non-crystalline Y₀.₅₁Si₀.₄₉O₀.₉₈N₀.₅₁ was studied in an ML model of a learned potential, where its density equals 4.2 g/cc. Within an ML model of a learned potential, a-Si17.4Al12.8Sc5.8Mg2.7O53.4N8 is found to have a density of 2.8 g/cc. Within an ML model of a learned potential, amorphous As89La11 oxynitride with 11% N is found to have a density of 4.1 g/cc. non-crystalline Te₆₅As₁₇S₁₅Ge₃ was studied in an ML model of a learned potential, where its density equals 5.2 g/cc. non-crystalline Y₀.₅₈Te₀.₂₉Al₀.₁₃O₀.₈₇N₀.₅₁ was studied in an ML model of a learned potential, where its density equals 4.9 g/cc. Within an ML model of a learned potential, amorphous Ta66Si34 oxide is found to have a density of 5.1 g/cc. amorphous Si13As10Te77 was studied in an ML model of a learned potential, where its density equals 5.1 g/cc. non-crystalline Si₀.₆₆Ti₀.₂₅Y₀.₀₉O₁.₀₈N₀.₅₈ was studied in an ML model of a learned potential, where its density equals 3.2 g/cc. non-crystalline Te₃₈Ge₂₄S₂₁Si₁₂Ga₅ was studied in an ML model of a learned potential, where its density equals 4.2 g/cc. non-crystalline Te₅₈Ge₄₂ was studied in an ML model of a learned potential, where its density equals 5.4 g/cc. amorphous Sb39La37Ta24 oxide was studied in an ML model of a learned potential, where its density equals 5.8 g/cc. Within an ML model of a learned potential, amorphous La53Y35As12 oxide is found to have a density of 5.4 g/cc. Within an ML model of a learned potential, non-crystalline Si₀.₇La₀.₃O₁.₀₈N₀.₅₁ is found to have a density of 4.0 g/cc. non-crystalline Te₅₉Ga₂₀As₁₄Sb₇ was studied in an ML model of a learned potential, where its density equals 5.4 g/cc. non-crystalline SiO₂-La₂O₃-Ta₂O₅ (molar ratio 78.8:17:4.2) was studied in an ML model of a learned potential, where its density equals 3.8 g/cc. Within an ML model of a learned potential, non-crystalline Y₂O₃-La₂O₃-SiO₂ (molar ratio 27.5:25.2:47.3) is found to have a density of 4.9 g/cc. amorphous Ta58Si22Y12Ti8 oxynitride with 31% N was studied in an ML model of a learned potential, where its density equals 6.1 g/cc. Within an ML model of a learned potential, non-crystalline Ge₈₉Sb₈Si₃ is found to have a density of 4.9 g/cc. non-crystalline Si₀.₈₁Ti₀.₁₉ON₀.₆₇ was studied in an ML model of a learned potential, where its density equals 2.8 g/cc. Within an ML model of a learned potential, non-crystalline S₅₃Ge₃₈As₉ is found to have a density of 3.3 g/cc. amorphous As49Y48Ta3 oxide was studied in an ML model of a learned potential, where its density equals 4.7 g/cc. Within an ML model of a learned potential, non-crystalline Al₂O₃-SiO₂-Sc₂O₃ (molar ratio 34.2:63:2.7) is found to have a density of 2.5 g/cc. Within an ML model of a learned potential, amorphous Sb46Si9S45 is found to have a density of 4.1 g/cc. Within an ML model of a learned potential, amorphous As29Si4S56Te11 is found to have a density of 3.2 g/cc.